* orthorhombic LaZn2Cu (Amm2, no. 38): ML-r²SCAN bare Drude plasma energy 3.5 eV
* trigonal ScMgPd2Ge2 (P-3m1, no. 164): ML-r²SCAN bare Drude plasma energy 5.5 eV